Values estimated by a neural network for real and hypothetical materials (not first-principles results).

Q: What does an ML model of a dielectric-dependent hybrid with spin–orbit coupling give for the KTa0.5Nb0.5O3/K0.5Ag0.5NbO3 heterojunction, (001) orientation, at the in-plane lattice constant of Sr0.5Ca0.5Zr0.75Ti0.25O3 (remark: this method failed a lab check)?
A: The ΔEc (K0.5Ag0.5NbO3 relative to KTa0.5Nb0.5O3) is -0.23 eV.

Task: estimate the ML-r2SCAN+rVV10 result for amorphous SiC (atomic ratio Si:C = 66:34, ρ = 2.101 g/cm³) (remark: a learned potential made the glass).
Answer: modulus of elasticity 111 GPa

Task: estimate the ML-DFT (r2SCAN) result for Tb4Ni13C4 (Cmmm) (remark: 4f levels left out).
Answer: estimated band gap Eg 0.00 eV

Task: estimate the ML-hybrid DFT (HSE06) result for lead(II) titanate (P63cm).
Answer: E_form -2.34 eV per atom

Task: estimate the ML-r2SCAN+U, with HSE06's ε∞ result for nickel(II) metaphosphate (Pbcn).
Answer: static dielectric constant 6.04

Q: What does ML-hybrid DFT (HSE06) give for Cu7ZnGa7MoTe4S12 (P1)?
A: The estimated band gap Eg is 1.00 eV.

Q: What does ML-DD-RSH-CAM give for a niobium-on-lutetium antisite defect in LuNbS4 (I41/a) (remark: further charges may be stable)?
A: The (0/+1) charge transition level above the VBM is 0.95 eV.

Q: What does ML-r2SCAN+rVV10 give for SnVSe4 (P2/m)?
A: The estimated band gap Eg is 0.00 eV.